Estimates for ideal, clean interfaces

formula, method, remark, work of separation [J/m²]
hexagonal Nb5N6(0001) on top of cubic BaF2(111), estimated r2SCAN+rVV10, this method failed a lab check: work of separation, 1
R-3m Ti5Al2C3(0001) on I4/mmm NbGa3(112), estimated r2SCAN+rVV10, -, 3.9
Pnma Sb2S3(100) on P-43m Cu3TaS4(110), estimated r2SCAN+rVV10, -, 0.5
cementite-type Cr3C(001) on top of TiSi2(010) (Cmcm), estimated r2SCAN+rVV10, -, 5